Estimates, from a fitted model

# ML-estimated energy gap [eV]
CsTiO2 | 2.10
ZnGa2SeS3 | 3.26
Mg1.96Pt0.04Ge | 0.67
SrSm2O4 | 5.04
Ni(BiO2)2 (C2/c) | 2.50
CeTeF | 1.66
Ga1.25Ag0.75Se2.5 | 1.92
RbDy4InS4Cl8 | 3.32
SmAgSnSe4 | 1.15
BaSiSe3 | 2.83
Mg2.55Be0.45N2 | 3.31
AlNa(AsS3)2 | 2.51
Sr1.96Ba0.04H3Br | 3.14
TaSnCl7 | 3.02
P3Mo2ClO11 | 2.03
LiSi2N2.97C0.03 | 6.35
Rb6ZnSe4 (P63mc) | 2.70
Dy(GaS2)3 | 2.77
AlMo3.7V0.3S8 | 0.50
C0.75O0.25 | 2.11
Sn0.98Co0.02O2 | 3.74
Ca2IrSe4 | 0.84
Te0.95Sb0.05O3 | 3.05
Cd1.14Se0.8591V0.0009 | 1.03
CsTl0.846K0.054Cl3 | 2.49
Zn0.98Cd0.02Se | 2.63
CaMg0.98Sr0.02ZnN2 | 2.52
Li10Zn4Ge4Se17 | 2.12
monoclinic Na0.11K0.89AsSe2 (Cc, no. 9) | 1.86
monoclinic KCa2Ta3O10 (P21/m, no. 11) | 3.94
Al2PdO5 | 2.31
WSe0.74Te1.26 | 0.93